# Learned estimates of DFT results for known or invented materials (not simulated directly)

ML-r2SCAN+rVV10 gives I4/mmm In(101) on P42/mmc PtS(101) (remark: this method failed a lab check) a separation work of 1.48 J m-2.
ML-r2SCAN+rVV10 predicts that PtGeSe(010) [Pca2₁] with a NbGe₂(0001) [P6₂22] overlayer (remark: this method failed a lab check) has a separation work of 1.73 J m-2.
ML-r2SCAN+rVV10 predicts that R3m GeTe(11-20) on R3c BiAlO3(11-20) (remark: this method failed a lab check) has a separation work of 0.91 J m-2.
ML-r2SCAN+rVV10 predicts that I4/mmm SrGa4(103) on I41/amd HfSiO4(100) (remark: this method failed a lab check) has a separation work of 0.86 J m-2.
ML-r2SCAN+rVV10 gives Sr₃BiN(110) [Pm3̄m] with a ZrTe(101̄0) [P6̄m2] overlayer (remark: this method failed a lab check) a separation work of 0.69 J m-2.
ML-r2SCAN+rVV10 gives YCuS₂(100) [Pnma] with an Ag(111) [Fm3̄m] overlayer (remark: this method failed a lab check) a separation work of 0.80 J m-2.
ML-r2SCAN+rVV10 predicts that HoMg(110) [Pm3̄m] with a Si₃N₄(101̄0) [P6₃/m] overlayer (remark: this method failed a lab check) has a separation work of 3.27 J m-2.
ML-r2SCAN+rVV10 predicts that Fm-3m PbF2(110) on I-42m Ag2ZnSnS4(001) (remark: this method failed a lab check) has a separation work of 0.45 J m-2.
ML-r2SCAN+rVV10 predicts that Fm-3m Na2Se(111) on P4/nmm SrTiN2(001) (remark: this method failed a lab check) has a separation work of 0.53 J m-2.
ML-r2SCAN+rVV10 gives Co(0001) [P6₃/mmc] with an YSi(010) [Cmcm] overlayer (remark: this method failed a lab check) a separation work of 2.70 J m-2.
ML-r2SCAN+rVV10 predicts that Pa-3 PdAs2(111) on R-3 La4Ti3O12(0001) (remark: this method failed a lab check) has a separation work of 1.06 J m-2.
ML-r2SCAN+rVV10 gives P21/m HfS3(001) on Fm-3m SnF3(100) (remark: this method failed a lab check) a separation work of 0.19 J m-2.